Bi2 Sr2 Te5 (space group P-3m1, No. 164), Sb_Te | ML-r²SCAN with HSE06 band edges (remark: further charges may be stable) | transition level above valence band (0/-1) 0.10 eV
Cd3 O7 Ti2 (space group Cmc21, No. 36) | ML-HSE06 | predicted band gap 3.63 eV
amorphous Cu73Si27 oxide | ML-r²SCAN+rVV10 (remark: a learned potential made the glass) | formation energy -1.79 eV/atom
InGe3N5 (space group P212121) | ML-r²SCAN | formation energy -0.07 eV per atom
Br1 H1 O3 (space group P-1, No. 2) | ML-r²SCAN and r²SCAN+rVV10 | static dielectric constant 6.42
Cd2MgGe6 (space group F222) | ML-HSE06 | predicted band gap 0.05 eV
La1 Pd4 Zn8 (space group P2/m, No. 10) | ML-r²SCAN | shear modulus 34.8 GPa
Fe9 Mn6 Ta5 (space group R3m, No. 160) | ML-r²SCAN | predicted band gap 0.00 eV
a-Al0.14As0.33Se0.53 | ML-r²SCAN (remark: a learned potential made the glass) | static dielectric constant 11.3
ScPd on an InAlP2(110) substrate | ML-r²SCAN with HSE06 band edges (remark: this method failed a lab check) | electron barrier 0.88 eV
Zn0.4375Cd0.5625Se/Al0.625Ga0.375As0.5Sb0.5 on In0.6875Ga0.3125As(001) | ML-HSE06 + spin-orbit coupling (remark: this method failed a lab check) | hole barrier from the first layer into the second -1.04 eV
P1 Sn1 Te3 (space group R-3, No. 148) | ML-r²SCAN | electronic permittivity by r2SCAN 16.3